# ML estimates for real and hypothetical materials (not first-principles results)

1. V3Si/AlAs(110) Schottky junction: ML-r2SCAN interfacial energy per unit area (γ_int) 1.22 J/m²
2. Mo2N/GaSb(110) Schottky junction: ML-r2SCAN interfacial energy per unit area (γ_int) 1.03 J/m²
3. Zr3Au/GaAs(001) Schottky junction: ML-r2SCAN interfacial energy per unit area (γ_int) -0.54 J/m²
4. MgIr2/Si(001) Schottky junction: ML-r2SCAN interfacial energy per unit area (γ_int) -0.50 J/m²
5. NiAl/4H-SiC(000-1) Schottky junction: ML-r2SCAN interfacial energy per unit area (γ_int) 2.07 J/m²
6. PtSi/4H-SiC(0001) Schottky junction: ML-r2SCAN interfacial energy per unit area (γ_int) 1.35 J/m²
7. Ag3Sb/GaAs(110) Schottky junction: ML-r2SCAN interfacial energy per unit area (γ_int) 0.71 J/m²
8. Ti3Ir/Ge(110) Schottky junction: ML-r2SCAN interfacial energy per unit area (γ_int) 0.14 J/m²